Surrogate-model predictions

surrogate HSE06 run on monoclinic HfO2, P substituting for Hf paired with one P atom in place of a host Hf atom at nearest-neighbour distance (remark: shallow levels aren't counted) finished: 0/-2 thermodynamic level (from VBM) = 4.28 eV
ML-estimated HSE06 run on tetragonal SrTiO3, Mo_Sr substitution next to Y at a Sr site (remark: shallow levels aren't counted) finished: depth of the +1/0 level below the CBM = 0.09 eV